Neural-network predictions for known or invented materials (not calculations):

compound; space group; system; method; remark; result
amorphous Si92Ta8 oxide; -; -; ML-r2SCAN meta-GGA; a learned potential made the glass; predicted energy gap including band tails 4.76 eV
PtGe8; I4/mmm; -; ML-DFT (PBEsol); -; shear elastic modulus 36.1 GPa
Ba5Al4Hf4; I4/m; -; ML-r2SCAN meta-GGA; -; formation energy per atom -0.06 eV/atom
BaMg2(BO3)2; P-1; -; ML-r2SCAN meta-GGA; -; predicted electronic band gap 4.68 eV
Sr3Sc2O6; I4/mmm; interstitial Cr, in the growth that favours it most; ML-r2SCAN with HSE06 band edges; further charges may be stable; defect formation energy at mid-gap 0.82 eV
bilayer GaSiTe3; -; -; ML-r2SCAN+rVV10; this method failed a lab check; interfacial work of separation 0.271 J/m^2
Mn3Sn; Pmmn; -; ML-r2SCAN meta-GGA; -; predicted electronic band gap 0.00 eV
Pm-3m TmAu(111) on Cmcm BaPdS2(110); -; -; ML-r2SCAN+rVV10 with HSE06 band edges; "this method failed a lab check; 4f levels left out"; n-type Schottky barrier height -0.04 eV
NaLaMg2; P4_2/mmc; (211)-oriented surface; ML-r2SCAN meta-GGA; -; surface formation energy 0.67 J/m^2
MgF2·2H2O; I-4m2; (101)-oriented surface; ML-r2SCAN+rVV10; -; ionisation energy 7.86 eV
silver thioarsenite (11-20) [R3c]/copper tungsten sulfide (001) [I-42m] junction; -; -; ML-r2SCAN+rVV10; this method failed a lab check; separation work 0.32 J/m^2
Si7C6; P2221; -; ML-r2SCAN meta-GGA; -; B0 201 GPa